Machine-learning estimates, not calculations

Crystal & Symmetry & Case & Functional & Remark & Result \\
\hline
diamond cubic Si & Fd-3m & nearest-neighbour pair of a single Mn interstitial and a single Mn interstitial & estimated HSE06 & shallow levels aren't counted & (+2/+1) level measured from the valence band maximum 0.69 eV \\
sinoite (Si2N2O) & - & one Te atom in place of a host N atom immediately neighbouring one K atom in place of a host Si atom & ML-HSE06 & - & complex binding energy for total charge -2 3.17 eV \\
β-Ga2O3 & - & lanthanum substituting for gallium paired with molybdenum in place of one gallium atom & surrogate HSE06 & shallow levels aren't counted & transition level for +3/+2 relative to the VBM 1.38 eV \\
bixbyite In2O3 & - & Cl_O-Na_In pair & surrogate HSE06 & - & complex binding energy for total charge +1 0.87 eV \\
4H-SiC & - & Mg on C's site next to interstitial Fe & surrogate HSE06 & shallow levels aren't counted & ε(0/-1) referenced to the valence band edge 2.04 eV \\
baddeleyite-type HfO2 & - & N-on-O substitution paired with a vacancy on the Hf sublattice at nearest-neighbour distance & surrogate HSE06 & - & pair binding energy (N_O(+3) + v_Hf(0) → N_O–v_Hf(+3)) 5.97 eV \\
zinc-blende BAs & - & complex of the B vacancy and the K_i defect at nearest-neighbour separation & estimated HSE06 & - & binding energy (positive if they attract) (v_B(-1) + K_i(+1) → v_B–K_i(0)) 1.45 eV \\
rutile TiO2 & - & S on O's site next to Y on Ti's site & ML-estimated HSE06 & shallow levels aren't counted & thermodynamic charge transition level (+1/-1) from the valence band 1.61 eV \\
θ-Al2O3 & C2/m & W_Al-Li_i complex & estimated HSE06 & - & binding energy (positive if they attract) (Fermi level at mid-gap) -0.44 eV \\
HfZrO4 & Pc & complex of rhenium on the hafnium site and substitutional silicon on the oxygen sublattice, an ordered alloy & ML-estimated HSE06 & shallow levels aren't counted & ε(+5/+3) − E_V 2.42 eV \\
2H-MoS2 & - & V_S-Na_i pair & surrogate HSE06 & - & fixed-charge binding energy for v_S(-1) + Na_i(+1) → v_S–Na_i(0) 0.76 eV \\
α-quartz SiO2 & - & interstitial F next to interstitial Fe & ML-estimated HSE06 & - & energy released by the reaction F_i(0) + Fe_i(+1) → F_i–Fe_i(+1) 2.33 eV \\
C & - & mobile interstitial Cu in the -1 charge state, diamond-cubic & surrogate HSE06 & - & long-range migration barrier 1.54 eV \\
rock-salt MgO & - & F interstitial paired with Li occupying one Mg site at nearest-neighbour distance & ML-HSE06 & shallow levels aren't counted & ε(-1/-2) − E_V 1.88 eV \\
c-BN & - & As at a site normally held by N and one In atom in place of a host B atom on neighbouring sites & ML-predicted HSE06 & - & charge-neutral pair binding energy -0.79 eV \\
crystalline InGaZnO4, with Ga and Zn ordered in rows & - & nearest-neighbour pair of the Si_Ga substitutional defect and the Zn vacancy & surrogate HSE06 & shallow levels aren't counted & transition level for +2/-1 relative to the VBM 0.89 eV \\
rutile SnO2 & - & Cl at a site normally held by O in the first coordination shell of one Li atom in place of a host Sn atom & surrogate HSE06 & shallow levels aren't counted & transition level above valence band (+3/+2) 0.35 eV \\
zinc-blende SiGe & - & Al_Ge-V_Si pair, an ordered alloy & surrogate HSE06 & - & pair binding energy at total charge -1 0.74 eV \\
CaF2 & Fm-3m & Mo migration by the interstitial mechanism, fluorite-type, charge +2 & ML-HSE06 & - & activation energy for migration 2.09 eV \\
monoclinic ZrO2 & P21/c & Ge substituting for Zr next to interstitial Zr & surrogate HSE06 & - & association energy for Ge_Zr(-2) + Zr_i(0) → Ge_Zr–Zr_i(-2) 1.34 eV \\
diamond-cubic Ge & Fd-3m & Lu on Ge's site next to interstitial N & ML-HSE06 & - & E_B (neutral) 1.36 eV \\
zinc-blende ZnS & F-43m & In_Zn-P_S pair & estimated HSE06 & - & binding energy (positive if they attract) (In_Zn(+1) + P_S(0) → In_Zn–P_S(+1)) 0.31 eV \\
hexagonal La2O3 & - & complex of B replacing a La atom and Si on the La site & ML-predicted HSE06 & - & binding energy of the complex formed via B_La(+3) + Si_La(+1) → B_La–Si_La(+4) 0.58 eV \\
zinc-blende GaSb & - & Al_Ga-Y_Ga pair & surrogate HSE06 & - & binding energy associated with Al_Ga(0) + Y_Ga(0) → Al_Ga–Y_Ga(0) 0.02 eV \\